Rough figures, taken from calculations and perturbed at random.

Approximate r2SCAN+rVV10 with HSE06 band edges puts the valence band offset ΔEv (positive if lower in GaS) for 1L-gallium(II) sulfide/1L-tin selenide (remark: this method failed a lab check: barrier for holes) at 2.02 eV.
What does approximate r2SCAN+rVV10 with HSE06 band edges give for the valence band offset ΔEv (positive if lower in MoSeTe) of 1L-MoSeTe/1L-bismuth triiodide (remark: this method failed a lab check: barrier for holes)? about -1.84 eV.
Applied to 1L-platinum ditelluride/1L-HfSeS (remark: unreliable, as it has next to no gap; this method failed a lab check: barrier for holes), approximate r2SCAN+rVV10 with HSE06 band edges gives the valence band offset ΔEv (positive if lower in PtTe₂) as -1.96 eV.
Modelling 1L-cadmium chloride/1L-tin diselenide (remark: this method failed a lab check: barrier for holes) with approximate r2SCAN+rVV10 with HSE06 band edges, one finds that the valence band offset ΔEv (positive if lower in CdCl₂) is about 2.38 eV.
The approximate r2SCAN+rVV10 with HSE06 band edges data give the valence band offset ΔEv (positive if lower in HfNI) for 1L-hafnium nitride iodide/1L-zirconium nitride bromide (remark: this method failed a lab check: barrier for holes) as -1.5 eV.
